Surrogate-model predictions

With ML-predicted DFT-HSE06, we obtain for Fe diffusing interstitially in 4H-CSi in P63mc (q = +1) a migration barrier of 2.39 eV.
Calculations on migration of the Sr_Be–v_Be pair in wurtzite BeO in P63mc (q = -2) with ML-DFT-r2SCAN yield a migration barrier of 2.39 eV.
With surrogate DFT-r2SCAN, we obtain for Sb diffusing interstitially in zinc blende AlAs in F-43m (q = +1) a migration barrier of 1.1 eV.
Calculations on Cu diffusing interstitially in orthorhombic F3Y in Pnma (q = +1) with ML-DFT-r2SCAN yield a migration barrier of 1.09 eV.
Calculations on O migration by the vacancy mechanism in Cu in Fm-3m (fcc, on Cu's site, paired with a vacancy of Cu) with ML-estimated DFT-r2SCAN yield a migration barrier of 0.77 eV.
Calculations on migration of the Nb_Ge–v_Ge pair in diamond-cubic Ge in Fd-3m (q = -1) with surrogate DFT-r2SCAN yield a migration barrier of 1.65 eV.
With estimated DFT-r2SCAN, we obtain for Si diffusing interstitially in zinc blende GaP in F-43m (q = 0) a migration barrier of 0.79 eV.
With ML-estimated DFT-r2SCAN, we obtain for Pt diffusing interstitially in fluorite-type CaF2 in Fm-3m (q = +2) a migration barrier of 2 eV.
With surrogate DFT-r2SCAN, we obtain for In diffusing interstitially in bulk 2H-MoS2 in P63/mmc (q = +3) a migration barrier of 1.25 eV.
Calculations on migration of the Cu_Zr–v_Zr pair in monoclinic O2Zr in P21/c (q = -6) with ML-estimated DFT-r2SCAN yield a migration barrier of 2.19 eV.
With estimated DFT-r2SCAN, we obtain for migration of the I_Te–v_Te pair in zinc blende TeZn in F-43m (q = +1) a migration barrier of 2.01 eV.
With ML-estimated DFT-HSE06, we obtain for Ni migration by the interstitial mechanism in BAs in F-43m (zinc-blende, charge +2) a migration barrier of 1.75 eV.